Machine-learning estimates, not calculations

With ML-predicted r²SCAN+rVV10, we obtain for AlSb(110) covered by InAs(110) a work of separation of 1.5 J/m².
With ML-predicted r²SCAN+rVV10, we obtain for Cmcm InPO4(112) on I-42m NiSi3P4(100) a work of separation of 0.73 J/m².
With ML-predicted r²SCAN+rVV10, we obtain for the B-terminated ReB2(0001) (rhenium diboride type)/Cu(001) interface (remark: this method has passed no lab check, and failed one on pairs that react) a work of separation of 2.94 J/m².
With ML-predicted r²SCAN+rVV10, we obtain for Al(100) covered by TaSi2(0001) a work of separation of 2.96 J/m².
With ML-predicted r²SCAN+rVV10, we obtain for ZrW2(111) covered by Cu(100) a work of separation of 4.14 J/m².
With ML-predicted r²SCAN+rVV10, we obtain for hexagonal Si3N4(0001) covered by Ir2P(111) (remark: this method failed a lab check: work of separation) a work of separation of 2.99 J/m².
Calculations on Ba2ZnN2(110) covered by Ni2B(211) with ML-predicted r²SCAN+rVV10 (remark: this method failed a lab check: work of separation) yield a work of separation of 1.88 J/m².
With ML-predicted r²SCAN+rVV10, we obtain for Ga2Se3(010) covered by ZnGeAs2(110) a work of separation of 1.27 J/m².
Calculations on P6/mmm YSi2(11-20) on P63/mmc Tc(0001) with ML-predicted r²SCAN+rVV10 yield a work of separation of 3.63 J/m².
Calculations on TiAlN2(001) [rock salt (100)] covered by TiAl3(001) with ML-predicted r²SCAN+rVV10 yield a work of separation of 2.45 J/m².
With ML-predicted r²SCAN+rVV10, we obtain for SiS2(010) covered by BaMoO4(001) a work of separation of 0.33 J/m².
With ML-predicted r²SCAN+rVV10, we obtain for the TaSi2(10−11) (C40 type)/Rh(001) interface (remark: this method has passed no lab check, and failed one on pairs that react) a work of separation of 5.09 J/m².
Calculations on FeAl3Si2(001) covered by Tl(0001) with ML-predicted r²SCAN+rVV10 yield a work of separation of 1.47 J/m².
Calculations on the TiO2(110) (rutile structure)/NiAl(110) interface with ML-predicted r²SCAN+rVV10 (remark: this method failed a lab check: a work of adhesion's change between two substrates) yield a work of separation of 1.32 J/m².
With ML-predicted r²SCAN+rVV10, we obtain for K(111) covered by Lu(0001) a work of separation of 0.76 J/m².
With ML-predicted r²SCAN+rVV10, we obtain for tetragonal ZrO2(001) covered by Ni(110) (remark: this method failed a lab check: work of separation) a work of separation of 1.77 J/m².
With ML-predicted r²SCAN+rVV10, we obtain for YRh2(110) covered by NiGe(101) a work of separation of 3.57 J/m².
With ML-predicted r²SCAN+rVV10, we obtain for InPO4(001) covered by Pd(110) (remark: this method failed a lab check: work of separation) a work of separation of 1.83 J/m².
With ML-predicted r²SCAN+rVV10, we obtain for PtSi(100) covered by Al(111) a work of separation of 2.4 J/m².
Calculations on Ba2ZnAs2(010) covered by Nb5B6(010) with ML-predicted r²SCAN+rVV10 (remark: this method failed a lab check: work of separation) yield a work of separation of 2.01 J/m².
With ML-predicted r²SCAN+rVV10, we obtain for Pm-3m BaSnO3(100) on R-3m RbNdS2(10-14) a work of separation of 1.03 J/m².
Calculations on Fd-3m ZrMo2(111) on P3121 IrGe4(0001) with ML-predicted r²SCAN+rVV10 yield a work of separation of 4.33 J/m².
With ML-predicted r²SCAN+rVV10, we obtain for Pnma Ni2Ge(001) on P63/mmc Li3As(0001) (remark: this method failed a lab check: work of separation) a work of separation of 1.92 J/m².
With ML-predicted r²SCAN+rVV10, we obtain for monoclinic MoO2(10-1) covered by ZrSi2(001) a work of separation of 1.99 J/m².
With ML-predicted r²SCAN+rVV10, we obtain for RuAl(100) covered by Ir3Ge7(100) a work of separation of 4.79 J/m².
Calculations on Ga7Te10(01-12) covered by Mo2C(010) with ML-predicted r²SCAN+rVV10 (remark: this method failed a lab check: work of separation) yield a work of separation of 2.17 J/m².
Calculations on Sb(0001) on PbF2(111) (fluorite structure) with ML-predicted r²SCAN+rVV10 (remark: this method failed a lab check: a work of adhesion's change between two substrates) yield a work of separation of 0.31 J/m².
Calculations on LiRhO2(0001) covered by TaN(10-10) [P-62m] with ML-predicted r²SCAN+rVV10 (remark: this method failed a lab check: work of separation) yield a work of separation of 2.62 J/m².
Calculations on Nb5N6(10-10) covered by Y3Ge4(001) with ML-predicted r²SCAN+rVV10 yield a work of separation of 2.64 J/m².
With ML-predicted r²SCAN+rVV10, we obtain for Ca3VN3(001) covered by CuTe(001) (remark: this method failed a lab check: work of separation) a work of separation of 1.01 J/m².
With ML-predicted r²SCAN+rVV10, we obtain for TiRe(110) covered by Ni3S2(10-11) a work of separation of 3.46 J/m².
With ML-predicted r²SCAN+rVV10, we obtain for ScPtSb(110) covered by SnO2(110) a work of separation of 1.5 J/m².